# Surrogate-model predictions for possibly hypothetical materials

We ran ML-r2SCAN meta-GGA on amorphous N77Si23 oxynitride with 47% N (remark: a learned potential made the glass) and found that its static dielectric constant is 6.1.
When Pt8Sn (P-31m) is calculated with ML-r2SCAN meta-GGA, the modulus of rigidity is 50 GPa.
When orthorhombic MgSrBaSbP (Cmc2₁) is calculated with ML-r2SCAN+rVV10, the electron band mass is 0.4 m_0.
We ran ML-GW (G0W0@r2SCAN) on M-TaSmO₄ (remark: 4f levels left out) and found that its predicted band-gap energy is 6.3 eV.
We ran ML-r2SCAN+rVV10 on glassy Si₄Sb₄₀Te₅₆ (remark: a learned potential made the glass) and found that its mass density is 5.7 g/cm3.
When interstitial Te in HfGeTe4 (Cmc21) (in the growth that favours it most) is calculated with ML-r2SCAN+rVV10 with HSE06 band edges (remark: further charges may be stable), the midgap formation energy is 1.9 eV.
When tetragonal Cr₂TaZr₂Mg₆Ba₄ (I4/mmm) is calculated with ML-r2SCAN meta-GGA, the predicted band-gap energy is 0.0 eV.
When a vacancy on the F sublattice (V_F) in orthorhombic Rb₃SiF₇ (Pma2) (in the growth that favours it most) is calculated with ML-r2SCAN with HSE06 band edges (remark: further charges may be stable), the midgap formation energy is -0.3 eV.
We ran ML-r2SCAN meta-GGA on trigonal InCo₃Ti₂ (P-3m1) and found that its predicted band-gap energy is 0.0 eV.
We ran ML-GW (G0W0@r2SCAN) on orthorhombic perovskite HgKF₃ and found that its predicted band-gap energy is 4.1 eV.
We ran ML-r2SCAN meta-GGA on Tl2PoPd2F12 (P-1) and found that its electron band mass is 4 m_0.
When an Au-on-Hf antisite defect (Au_Hf) in cubic Bi₄Au₃Hf₃ (I-43d) is calculated with ML-DD-RSH-CAM (remark: further charges may be stable), the transition level ε(0/−) measured from the VBM is 0.1 eV.
When SrSbF7 (P-1) is calculated with ML-r2SCAN meta-GGA, the electron band mass is 0.9 m_0.
We ran ML-r2SCAN meta-GGA on the (131) surface of WNiPt2 (Cmcm) and found that its surface formation energy is 2.3 J m-2.
We ran ML-r2SCAN meta-GGA on the hexagonal Re₂Ta₂C₂N(10-13) surface (P6₃/mmc) and found that its WF is 4.5 eV.
When glassy Fe₄₁Co₃₈Se₂₁ is calculated with ML-r2SCAN meta-GGA (remark: a learned potential made the glass), the ΔE_f is 0.0 eV atom⁻¹.
When rhombohedral Ga₂Pt₆La (R-3m) is calculated with ML-r2SCAN meta-GGA, the modulus of rigidity is 54 GPa.
We ran ML-r2SCAN+rVV10 on triclinic In₄Ge₃BIrO₁₅ (P1) and found that its electron band mass is 0.3 m_0.
When BL PtNb₂ is calculated with ML-r2SCAN+rVV10 (remark: this method failed a lab check), the reversible work of separation per unit interface area is 0.41 J m-2.
When cubic praseodymium hexaboride (111)/cubic calcium oxide (100) is calculated with ML-r2SCAN+rVV10 (remark: this method failed a lab check), the work of separation (WoS) is 0.8 J m-2.
When TaNb7Pt4O24 (P21/c) is calculated with ML-r2SCANh (remark: without LO-TO splitting), the highest optical phonon frequency at Γ is 891 cm-1.
When monoclinic CuIn₂Na₂Te₅ (C2) is calculated with ML-r2SCAN meta-GGA, the bulk modulus B is 25 GPa.
When Sr3MgPd5Au3 (P-3m1) is calculated with ML-r2SCAN meta-GGA, the intrinsic resistivity at 300 K is 16 μΩ·cm.
When Fm-3m CaTe(100) on Immm RbO(011) is calculated with ML-r2SCAN+rVV10 with HSE06 band edges, the valence band discontinuity ΔE_v (positive if higher in CaTe) is -1.1 eV.
When triclinic Ag₂BaCTeS₃ (P1) is calculated with ML-r2SCAN and r2SCAN+rVV10, the ε_inf is 6.5.
We ran ML-r2SCAN meta-GGA on the monoclinic AgEuI₃(11-2) surface (C2/m) and found that its E_vac − E_VBM is 4.3 eV.
We ran ML-r2SCAN meta-GGA on Li12MgSn6Te13 (P1) and found that its r2SCAN electronic dielectric constant is 9.
When La4TeS5 (C2/m) is calculated with ML-HSE06 hybrid DFT, the predicted band-gap energy is 1.1 eV.
When a single zirconium impurity atom in bcc Ta is calculated with ML-r2SCAN meta-GGA, the E_sol relative to the pure solute element is 0.7 eV.
When monoclinic Cd₂Ba₂As₂O (C2/m) is calculated with ML-r2SCAN meta-GGA, the static dielectric constant ε_0 is 22.
When Cmc21 MoP2(010) on Pnma AlO2H(100) is calculated with ML-r2SCAN+rVV10 (remark: this method failed a lab check), the work of separation (WoS) is 0.3 J m-2.
We ran ML-r2SCAN+rVV10 on monoclinic EuYbNa₆Br₆Cl₆ (Cc) and found that its electron band mass is 16 m_0.